## LiIn5Se8 (space group No. 51), P on the Se site
ML-hybrid DFT (HSE06) results
remark: further charges may be stable
charge-state transition level (0/-) referenced to the VBM: 0.44 eV

## ScVIr2Sb2 (space group No. 31)
ML-DFT (r2SCAN) results
effective hole mass: 0.92 mₑ